Estimates, from a fitted model

The accepted ML-estimated shear modulus of Au1 Mo3 N2 is 110 GPa.